Machine-learning estimates for known or invented materials.

Mo(110) on top of Sr-terminated SrHfO3(010)
functional: ML-r²SCAN+rVV10
remark: this method failed a lab check
reversible work per unit area to separate the interface into two free surfaces: 1.1 J/m^2

PdAu3H (P4/mmm)
functional: ML-DFT (r2SCAN)
bulk modulus: 158 GPa

TaSe2/1L WSi2N4
functional: ML-r²SCAN+rVV10 with HSE06 band edges
remark: this method failed a lab check
Schottky barrier height for electrons: 2.3 eV

HfSn in contact with AlGaN2(10-10)
functional: ML-r²SCAN with HSE06 band edges
remark: this method failed a lab check
Schottky barrier height for electrons: 1.3 eV

amorphous Sc72Al28 oxide
functional: ML-DFT (r2SCAN)
remark: a learned potential made the glass
energy of formation per atom: -3.4 eV atom⁻¹

Cu3TaSe2S2 (Pmn21), Hf on Ta's site
functional: an ML model of the study of a defect (r²SCAN, against HSE06's band edges)
remark: further charges may be stable
defect formation energy E_f (EF at midgap, most favorable chemical potentials): 0.2 eV

TaBi4As3O16 (P-3m1)
functional: ML-DFT (r2SCAN)
average lattice thermal conductivity κL at 300 K without isotope scattering (Boltzmann transport equation, r2SCAN): 1.9 W m-1 K-1

ScAlC2 (P4/mmm), (110) facet
functional: ML-DFT (r2SCAN)
specific surface energy: 1.2 J/m^2

Ga0.5625In0.4375As/In0.4375Al0.1875Ga0.375As heterostructure, (110) orientation, at the in-plane lattice constant of In0.625Ga0.375As0.4375P0.5625
functional: ML-HSE06 + SOC
remark: this method failed a lab check
conduction band lineup (In0.4375Al0.1875Ga0.375As measured from In0.4375Ga0.5625As): 0.2 eV

HfSr2O4 (I4/mmm), (001) facet
functional: ML-r²SCAN+U
ionization energy: 4.5 eV

ordered BaSe0.25S0.75 (C2/m)
functional: ML-r²SCAN+rVV10
effective mass of holes: 1.0 m₀

Y6P4PdAu5Se (R3m)
functional: ML-DFT (r2SCAN)
shear modulus μ: 36 GPa